Estimated by a model fitted to DFT

## Fm-3m Pt(111) on Fdd2 PtF4(100)
estimated r²SCAN+rVV10 results
remark: this method failed a lab check: work of separation
work of separation per unit area: 1.4 J m⁻²

## Cmcm FeAl6(001) on P21/m PbTi3O7(001)
estimated r²SCAN+rVV10 results
remark: this method failed a lab check: work of separation
work of separation per unit area: 1.9 J m⁻²

## Fm-3m Pd(111) on Imm2 Cu2GeTe3(121)
estimated r²SCAN+rVV10 results
work of separation per unit area: 2.3 J m⁻²

## R-3m PtCoO2(01-12) on P-421m BaS3(101)
estimated r²SCAN+rVV10 results
remark: this method failed a lab check: work of separation
work of separation per unit area: 0.9 J m⁻²

## P63/mmc Sr(0001) on F-43m AlP(100)
estimated r²SCAN+rVV10 results
remark: this method failed a lab check: work of separation
work of separation per unit area: 2.1 J m⁻²

## Pm-3m MgAu(100) on P63/mmc Pr(0001)
estimated r²SCAN+rVV10 results
work of separation per unit area: 2.5 J m⁻²

## Pnma Ru2Si(100) on Fm-3m Co2FeAl(110)
estimated r²SCAN+rVV10 results
work of separation per unit area: 4 J m⁻²

## Ibam Ti6Ge5(110) on Fm-3m DyH2(110)
estimated r²SCAN+rVV10 results
work of separation per unit area: 1.9 J m⁻²

## P63/mcm Hf5Al3N(0001) on R-3m NaYS2(0001)
estimated r²SCAN+rVV10 results
remark: this method failed a lab check: work of separation
work of separation per unit area: 1.4 J m⁻²

## C2221 Y3TaO7(010) on Cmc21 Rb2S3(010)
estimated r²SCAN+rVV10 results
work of separation per unit area: 1 J m⁻²

## P6/mmm ZrB2(10-11) on Pm-3m PaIr3(100)
estimated r²SCAN+rVV10 results
work of separation per unit area: 4.9 J m⁻²

## P42/nmc Nb4O5(201) on I4/mmm CaO2(001)
estimated r²SCAN+rVV10 results
remark: this method failed a lab check: work of separation
work of separation per unit area: 3.8 J m⁻²

## P-62m Pt2Ge(10-10) on Fm-3m DyH2(110)
estimated r²SCAN+rVV10 results
work of separation per unit area: 2.7 J m⁻²

## Cu(001)/C-terminated antiperovskite-type Ti3AlC(001)
estimated r²SCAN+rVV10 results
remark: this method has passed no lab check, and failed one on pairs that react
interface separation energy: 2.9 J m⁻²

## Mg(0001) on RuO2(101) (rutile structure)
estimated r²SCAN+rVV10 results
remark: this method has passed no lab check, and failed one on pairs that react
interface separation energy: 3.2 J m⁻²

## I4/m Nb5Se4(100) on Pm-3m RbCaF3(100)
estimated r²SCAN+rVV10 results
remark: this method failed a lab check: work of separation
work of separation per unit area: 0.2 J m⁻²

## P63/mmc Zr(10-11) on Pm-3m TmMg(100)
estimated r²SCAN+rVV10 results
work of separation per unit area: 2.6 J m⁻²

## P63/mmc Ru(10-10) on Pnma PtSi(011)
estimated r²SCAN+rVV10 results
work of separation per unit area: 3.8 J m⁻²

## P63/mmc Sr(10-10) on F-43m YPtSb(110)
estimated r²SCAN+rVV10 results
remark: this method failed a lab check: work of separation
work of separation per unit area: 1.8 J m⁻²

## P4/nmm LaCuOS(102) on Fd-3m Ge(110)
estimated r²SCAN+rVV10 results
work of separation per unit area: 1.2 J m⁻²

## I4/m Ta4N5(100) on Pnma PtSi(011)
estimated r²SCAN+rVV10 results
work of separation per unit area: 2.1 J m⁻²

## P21/c Co2Al9(001) on Fm-3m BaO(100)
estimated r²SCAN+rVV10 results
remark: this method failed a lab check: work of separation
work of separation per unit area: 1.4 J m⁻²

## R-3m CaUO4(01-12) on P63mc GaN(10-10)
estimated r²SCAN+rVV10 results
work of separation per unit area: 1.1 J m⁻²

## P21/c MoO2(100) on P6/mmm YbSi2(10-11)
estimated r²SCAN+rVV10 results
work of separation per unit area: 1.5 J m⁻²

## P63/mmc GaSe(0001) on Fm-3m NaI(100)
estimated r²SCAN+rVV10 results
work of separation per unit area: 0.2 J m⁻²

## Pm-3m Na3OCl(100) on Fm-3m CaS(100)
estimated r²SCAN+rVV10 results
work of separation per unit area: 0.7 J m⁻²

## Re(0001)/fluorite-type NiSi2(110)
estimated r²SCAN+rVV10 results
remark: this method has passed no lab check, and failed one on pairs that react
interface separation energy: 4.1 J m⁻²

## P213 CoSi(110) on Pm-3m YAg(110)
estimated r²SCAN+rVV10 results
work of separation per unit area: 3 J m⁻²

## P21/m ZrS3(001) on I41/a SrMoO4(001)
estimated r²SCAN+rVV10 results
work of separation per unit area: 0.3 J m⁻²

## Fm-3m Pt(111) on P21/c As2S3(010)
estimated r²SCAN+rVV10 results
remark: this method failed a lab check: work of separation
work of separation per unit area: 1.3 J m⁻²

## P63/mmc Zr3Al3C5(0001) on Fm-3m PtIn2(111)
estimated r²SCAN+rVV10 results
work of separation per unit area: 1.9 J m⁻²

## I4/mmm TiAl3(101) on Pm-3m Ca3PN(100)
estimated r²SCAN+rVV10 results
remark: this method failed a lab check: work of separation
work of separation per unit area: 2.1 J m⁻²